Calculated results with some random noise added

wurtzite AlN (P63mc), Si on Al's site next to Zn on Al's site by approximate HSE06 hybrid DFT → Eb for n-type limit, EF = Ec (isolated defects minus complex) 0.81 eV
Si, Bi–Pt complex (Bi(Si)–Pt(Si)) by approximate HSE06 hybrid DFT → Eb for p-type limit, EF = Ev (isolated defects minus complex) -0.13 eV
ZrO2 (P21/c), migration of the N interstitial, monoclinic, charge state +3 by approximate r2SCAN meta-GGA → ΔEm for migration in the (1 0 0) plane 2.22 eV
beta-Si3N4 (P63/m), interstitial O next to interstitial O by approximate HSE06 hybrid DFT (remark: O_i–O_i can rearrange into a lower defect; the host may rearrange around O_i(-2)) → Eb for EF = Ev + Eg/2 (isolated defects minus complex) 1.28 eV
alpha-Al2O3 (R-3c), La–Zr complex (La(Al)–Zr(Al)) by approximate HSE06 hybrid DFT (remark: some electrons of La_Al–Zr_Al(-2) may be the host's own) → transition level ε(2−/−) measured from the VBM 7.74 eV
monoclinic HfO2 (P21/c), C on O's site next to Ca on Hf's site by approximate HSE06 hybrid DFT → Eb for C(O)^•• + Ca(Hf)′′ → (C(O)-Ca(Hf))^× (isolated defects minus complex) 1.96 eV
4H-SiC (P63mc), S–N complex (S(C)–N(i)) by approximate HSE06 hybrid DFT (remark: N_i can rearrange into a lower defect) → Eb for EF = Ev + Eg/2 (isolated defects minus complex) 0.87 eV
ZnS (F-43m), migration of the Br interstitial, zinc-blende, charge state -1 by approximate HSE06 hybrid DFT → Em (3D) 0.5 eV
2H-MoS2 (P63/mmc), F on S's site next to a vacancy of Mo by approximate HSE06 hybrid DFT → Eb for F(S)^× + V(Mo)′′ → (F(S)-V(Mo))′′ (isolated defects minus complex) 2.12 eV
GaN, Be–vacancy complex (Be(Ga)–V(Ga)) by approximate HSE06 hybrid DFT (remark: Be_Ga–v_Ga(+1) can rearrange into a lower defect; the host may rearrange around Be_Ga–v_Ga(+1); Be_Ga–v_Ga can rearrange into a lower defect) → Eb for Be(Ga)^× + V(Ga)^• → (Be(Ga)-V(Ga))^• (isolated defects minus complex) 1.03 eV
A-type La2O3, O vacancy (V(O)) by approximate HSE06 hybrid DFT → transition level ε(0/+) measured from the VBM 4.84 eV
cubic diamond (C), Mg–N complex (Mg(C)–N(C)) by approximate HSE06 hybrid DFT → Eb for Mg(C)^× + N(C)^• → (Mg(C)-N(C))^• (isolated defects minus complex) 3.28 eV